# ML estimates for possibly hypothetical materials (not first-principles results)

Q: What does ML-r2SCAN+rVV10 give for KBaZn4As4 (space group P21/m)?
A: The unscreened plasma frequency is 2.21 eV.

Q: What does ML-r2SCAN with HSE06 band edges give for a platinum/diamond (111) stack (remark: this method failed a lab check)?
A: The n-type Schottky barrier height is 4.34 eV.

Task: estimate the ML-r2SCAN+rVV10 with HSE06 band edges result for sodium (110)/yttrium orthosilicate (−111) (X2 oxyorthosilicate structure).
Answer: n-type Schottky barrier height 1.71 eV

Task: estimate the ML-r2SCAN+rVV10 with HSE06 band edges result for a ThNi2 (10-11) contact on rhombohedral gallium oxide (01-12) (remark: this method failed a lab check).
Answer: n-type Schottky barrier height 0.59 eV